Read every value below as a machine-learned estimate of what the stated method would give, not as a calculation or measurement. Some random noise has been added.

Estimated pairing energy (neutral defects, isolated defects minus complex) for the vacancy–Ru complex (V_O–Ru_Ti) in rutile TiO2 (surrogate HSE06 hybrid DFT): about 1.8 eV.
The predicted E$_b$ (positive means attraction) for neutral pair from neutral constituents for Cd on Zn's site next to interstitial Ag in zinc-blende ZnS (F-43m), using surrogate HSE06 hybrid DFT, is about 0.95 eV.
Surrogate HSE06 hybrid DFT puts the binding energy (positive if they attract) (between neutral defects) for a La dopant on a Ga site paired with a N dopant on a P site in GaP (gallium monophosphide) at 1.8 eV.
For a Zr interstitial complexed with a H-for-Se substitution in cubic SeZn, surrogate HSE06 hybrid DFT gives the E_bind (neutral pair from neutral constituents, energy released on pairing) as 2.7 eV.
